Q: What does ML-DFT-r2SCAN give for the (1 1 0) face of Mg4IrPdRu10 [P4/mmm]?
A: The adsorption energy of H by r2SCAN is -0.83 eV.

Q: What does ML-DFT-PBEsol give for Sb3O4 [C2/m]?
A: The phonon-limited resistivity at 300 K is 50 μΩ cm.

Task: estimate the ML-RPBE result for the (01-12) face of IrAu3Sn4 [P-3m1].
Answer: adsorption energy of CO by RPBE -1.10 eV

Task: estimate the ML-DFT-r2SCAN result for Ra3Sb2PaO9 [I4cm].
Answer: estimated band gap 0.00 eV

Q: What does ML-r²SCAN+U+rVV10 give for the (1 7 -2) face of Na3Ga7O14 [Cm]?
A: The surface energy is 1.14 J/m2.

Task: estimate the ML-DFT-r2SCAN result for the interface between BeY and amorphous HfO2 (remark: a learned potential made the glass; this method failed a lab check).
Answer: effective work function 3.30 eV

Task: estimate the ML-DFT-HSE06 result for As15Si19S66 glass (remark: a learned potential made the glass).
Answer: estimated gap without tail states 3.32 eV

Q: What does ML-DFT-r2SCAN give for Cs3Bi2CuS5 [R3m] (at 300 K)?
A: The isotopically pure lattice thermal conductivity is 0.63 W/(m K).

Task: estimate the ML-r²SCAN with HSE06 band edges result for ZrB2 on a Si (001) substrate, with Ag segregated at the interface (remark: this method failed a lab check).
Answer: electron barrier 0.43 eV

Q: What does ML-rev-vdW-DF2 give for Ca3As8PbBr8 [C2/m]?
A: The energy of formation is -1.01 eV/atom.

Q: What does ML-DFT-r2SCAN give for RbNa2TaS4 [I-42m]?
A: The mean lattice thermal conductivity with one isotope of each element at 300 K by the Boltzmann equation in r2SCAN is 0.70 W/(m K).

Task: estimate the ML-DFT-r2SCAN result for MgBe7Te8 [P1] (temperature: 300).
Answer: mean lattice thermal conductivity with one isotope of each element at 300 K by the Boltzmann equation in r2SCAN 26.3 W/(m K)